Estimated by a model fitted to DFT

With ML-r2SCAN+rVV10, we obtain for tetragonal CoPt(101) covered by cubic ZrW₂(110) a work of separation (WoS) of 4.5 J m-2.
With ML-r2SCAN+rVV10, we obtain for tetragonal Sn(101) covered by tetragonal FePt(100) a work of separation (WoS) of 3.36 J m-2.